Predictions of a model fitted to DFT (not first-principles results)

- Na5Tm4Si4O16F (I-4): ML-r2SCAN shifted to the HSE06 gap (remark: 4f levels left out) predicted energy difference ΔE (absorption onset minus band gap) 0.380 eV
- Sc2Sn3TeO12 (Cmm2): ML-r²SCAN predicted band-gap energy (incl. SOC) 2.37 eV
- La8SiBi3Te4 (R-3m): ML-r2SCAN+rVV10 reflectivity for light of wavelength 550 nm 31.8 %
- CaSc2HfTe6 (R3): ML-r²SCAN maximum shear piezoelectric coefficient d 6.1 pC/N
- Ca5GaOsWO12 (P21/c): ML-r²SCAN mean phonon frequency 339 cm⁻¹
- Zr2P3N2O8 (Cm): ML-r²SCAN predicted direct gap Eg^dir 0.95 eV
- Pt3AgLa (C2/m): ML-r²SCAN imaginary part of the interband dielectric function at 5 eV 7.55
- SmMg3W4N9 (Cc): ML-r²SCAN vm 4.24 km s⁻¹
- CuMnSn2Se5 (Cmc21): ML-r2SCAN+rVV10 worst-axis resistivity scaling figure of merit ρ0 × λ 71 ×10⁻¹⁶ Ω m²
- Sr2Au3 (R-3m): ML-r²SCAN reflectivity at the dip 30.2 %
- LaZnBa2Ru (I-4m2): ML-r²SCAN maximum plasma energy ħω_p 3.16 eV
- LaRuW11 (C2/m): ML-r²SCAN speed of longitudinal sound waves 4.84 km s⁻¹